Estimates, from a fitted model

# ML-estimated melting temperature [kelvin]; ML-estimated polycrystalline Young's modulus [GPa]; ML-estimated volume per atom [Å³]
As₂Cs₂S₁₀Sn₃ | 850, 30, 28
Tl₉BiSe₆ | 800, 33, 29
CdTeWO₆ | 1100, 80, 14.0
NaH₃F₄ (R3̄c, rhombohedral) | 340, 21, 10.9
RbSc₃O₅ (P2₁2₁2₁, orthorhombic) | 2200, 150, 13.9
Ni₀.₇₄₄Fe₀.₁₈₆S | 1200, 110, 14.9
Co₅Pd | 1600, 210, 11.8
Na₈HO₆ | 910, 54, 13.4
TaYBr₅Cl₃ | 650, 19, 31
BaNa₂FeP₂O₈ | 1300, 90, 12.7
Na8SnO6 | 1400, 90, 13.4
CdSi₂ | 920, 90, 20
RbAg₂Br₃ | 620, 16, 31
Rb₃ZnBr₅ | 790, 17, 36
KAgHg₅Pd₂ | 770, 56, 22
RhY₂ | 1400, 39, 25